Surrogate-model predictions for real and hypothetical materials (not first-principles results):

crystal & symmetry & case & method & remark & result \\
\hline
Bi2Te3 bilayer & - & - & ML-r2SCAN+rVV10 & this method failed a lab check & energy per unit area required to separate the layers 0.301 J/m^2 \\
junction between In0.3125Al0.6875As0.375Sb0.625 and In0.0625Al0.75Ga0.1875Sb, coherently strained to (001)-oriented In0.3125Ga0.6875As & - & - & ML-HSE06 with spin–orbit coupling & this method failed a lab check & conduction band offset of In0.0625Al0.75Ga0.1875Sb with respect to In0.3125Al0.6875As0.375Sb0.625 -0.13 eV \\
tetragonal MgCdZn2Te4 & I-42m & Cd-site vacancy, at the allowed chemical potentials that minimize its formation energy & ML-r2SCAN+rVV10 with HSE06 band edges & further charges may be stable & midgap formation energy 0.93 eV \\
largely disordered W3La on top of SiO2 & - & - & ML-DFT (r2SCAN) & a learned potential made the glass; this method failed a lab check & effective work function 3.23 eV \\
K(110) on YTaO4(010) (M′-fergusonite structure) & - & - & ML-r2SCAN+rVV10 & this method failed a lab check & reversible work per unit area to separate the interface into two free surfaces 0.39 J/m^2 \\
GaN with an Al2Sr2O5 overlayer & - & - & ML-r2SCAN with hybrid band edges & a learned potential made the glass; this method failed a lab check & electron injection barrier 1.96 eV \\
monoclinic Cu3AsS & P21/m & - & ML-DFT (r2SCAN) & - & Drude plasma frequency 3.63 eV \\
Ca5P3O12F(11-20) with a NaF(100) overlayer & - & - & ML-r2SCAN+rVV10 with HSE06 band edges & - & valence band offset of NaF with respect to Ca5P3O12F -1.58 eV \\
(10-11) trigonal BH13C16SeN surface & P3 & - & ML-DFT (r2SCAN) & - & surface energy σ 0.12 J/m^2 \\
(041) orthorhombic ScZr5In2 surface & Pbam & - & ML-RPBE & - & ΔE_H (RPBE) -1.11 eV \\
orthorhombic NiGe & Cmcm & paired Ge-on-Ni and Ni-on-Ge antisites, charge: 0 & ML-DFT (r2SCAN) & - & total energy change on exchanging the positions of two nearby atoms 2.23 eV \\
(110) monoclinic Bi2PdGa surface & P21/m & - & ML-DFT (r2SCAN) & - & work function 4.17 eV \\
Si0.32B0.3Te0.22Al0.16O0.795N0.65 glass & - & - & ML-DFT (r2SCAN) & a learned potential made the glass & zero-frequency dielectric constant 8.3 \\
junction between β-Al0.25In0.25Ga1.5O3 and β-Al0.75In0.5Ga0.75O3, coherently strained to (001)-oriented β-Ga2O3 & - & - & an ML model of a dielectric-dependent hybrid with spin–orbit coupling & this method failed a lab check & valence band offset of β-Al0.25In0.25Ga1.5O3 with respect to β-Al0.75In0.5Ga0.75O3 -0.09 eV \\
tetragonal ZnGa2SiAs4 & I-42m & - & ML-r2SCANh & without LO-TO splitting & maximum zone-center phonon frequency (no LO-TO splitting) 396 cm-1 \\
amorphous Hf0.6P0.4O1.8 on Ge & - & - & ML-r2SCAN with hybrid band edges & a learned potential made the glass; this method failed a lab check & electron injection barrier 3.42 eV \\
Sb2Te2S bilayer & - & - & ML-r2SCAN+rVV10 & this method failed a lab check & energy per unit area required to separate the layers 0.308 J/m^2 \\
tetragonal Hf2Cr4Si5 & P42/nmc & neutral Si-site vacancy, Si-rich limit & ML-DFT (r2SCAN) & - & E_form 1.82 eV \\
triclinic Cu10NiTe2W3O21 & P1 & - & ML-r2SCAN+U & - & CBM effective mass 5.7 m_e \\
LaS on a 4H-SiC(000-1) substrate & - & - & ML-r2SCAN with HSE06 band edges & this method failed a lab check & Φ_Bn 2.75 eV \\
monoclinic ZnMo2O7 & P21 & Mn replacing Zn & an ML model of the study of a defect (r2SCAN, against HSE06's band edges) & further charges may be stable & defect formation energy E_f (E_F at midgap, most favorable chemical potentials) 0.03 eV \\
junction between AlGaSb (Al fraction 0.4375) and In0.25Al0.75As0.375Sb0.625, coherently strained to (001)-oriented Al0.5625Ga0.4375Sb & - & - & ML-HSE06 with spin–orbit coupling & this method failed a lab check & conduction band offset of In0.25Al0.75As0.375Sb0.625 with respect to Al0.4375Ga0.5625Sb -0.04 eV \\
trigonal Ti3NiCu2 & P-3m1 & - & ML-DFT (r2SCAN) & - & Drude plasma frequency 2.88 eV \\
Ba5Ag2O7 & Cmcm & - & ML-DFT (r2SCAN) & - & predicted band-gap energy 1.06 eV \\